Rough figures, taken from calculations and perturbed at random

The Ca<sub>Al</sub>–Ge<sub>Al</sub> complex in α-Al<sub>2</sub>O<sub>3</sub> in #167 was studied in approximate HSE06, where its complex binding energy ((Ca<sub>Al</sub>–Ge<sub>Al</sub>)<sup>2+</sup> from Ca<sub>Al</sub><sup>+</sup> + Ge<sub>Al</sub><sup>+</sup>, positive if bound) equals 0.25 eV.